ML estimates (not simulated directly):

With ML-r2SCAN+rVV10, we obtain for copper monotelluride (001) on top of copper(II) selenide (0001) (P63/mmc) a contact potential difference of 0.75 eV.
Calculations on YZn(111) on top of iridium(111) with ML-r2SCAN+rVV10 yield a contact potential difference of -2.18 eV.
With ML-r2SCAN+rVV10, we obtain for tantalum diboride (0001) on top of chrome carbide (001) a contact potential difference of 0.22 eV.
Calculations on tin(110) on top of copper(100), coincidence cell 3 with ML-r2SCAN+rVV10 yield a contact potential difference of -0.06 eV.
Calculations on Fm-3m Th(100) on Pm-3m LaZn(110) with ML-r2SCAN+rVV10 yield a contact potential difference of 0.36 eV.
With ML-r2SCAN+rVV10, we obtain for Co2FeAl(110) on top of ruthenium diboride (110) a contact potential difference of -0.52 eV.
Calculations on hafnium(0001) on top of cubic lanthanum(100) with ML-r2SCAN+rVV10 yield a contact potential difference of 1.76 eV.
With ML-r2SCAN+rVV10, we obtain for molybdenum phosphide (10-11) on top of Zr5Te6(11-20), coincidence cell 2 a contact potential difference of 0.48 eV.
With ML-r2SCAN+rVV10, we obtain for I4/mmm In(001) on Pm-3n V3Ge(100) a contact potential difference of 0.21 eV.
Calculations on strontium(10-10) on top of LaZn(110) with ML-r2SCAN+rVV10 yield a contact potential difference of -0.52 eV.
With ML-r2SCAN+rVV10, we obtain for Pnma PtGe(001) on I4/m Hf5Te4(110) a contact potential difference of 1.28 eV.
Calculations on Ti3Se4(10-10) on top of LuHg(100) (Pm-3m) with ML-r2SCAN+rVV10 yield a contact potential difference of 0.66 eV.